| Compound | Theory | Remark | Effective work function [eV] |
|---|---|---|---|
| Ni$_3$Hf/hafnium silicate stack | ML-r2SCAN | a learned potential made the glass; this method failed a lab check | 4.24 |
| Os$_3$Hf/silica stack | ML-r2SCAN | a learned potential made the glass; this method failed a lab check | 4.09 |
| largely disordered La$_3$Ni/zirconia stack, with 2 O/nm² at the interface | ML-r2SCAN | a learned potential made the glass; this method failed a lab check | 3.48 |
| Ta3Au on amorphous ZrO2 | ML-r2SCAN | a learned potential made the glass; this method failed a lab check | 3.99 |
| Ca$_3$Be/hafnium silicate stack | ML-r2SCAN | a learned potential made the glass; this method failed a lab check | 3.67 |
| InW/alumina stack, with 2 O/nm² at the interface | ML-r2SCAN | a learned potential made the glass; this method failed a lab check | 4.40 |
| largely disordered LaNb on amorphous HfO2 with 7 O/nm² between them | ML-r2SCAN | a learned potential made the glass; this method failed a lab check | 3.28 |
| largely disordered Pb$_3$Sr/hafnium silicate stack, with 4.5 O/nm² at the interface | ML-r2SCAN | a learned potential made the glass; this method failed a lab check | 4.39 |
| crystalline Pt$_3$In/hafnium silicate stack | ML-r2SCAN | a learned potential made the glass; this method failed a lab check | 5.29 |
| largely disordered Sc3Pt on amorphous ZrO2 with 2 O/nm² between them | ML-r2SCAN | a learned potential made the glass; this method failed a lab check | 3.48 |
| Fe$_3$Tc/silica stack | ML-r2SCAN | a learned potential made the glass; this method failed a lab check | 4.24 |
| crystalline Ti$_3$Ta/zirconia stack, with 2 O/nm² at the interface | ML-r2SCAN | a learned potential made the glass; this method failed a lab check | 3.58 |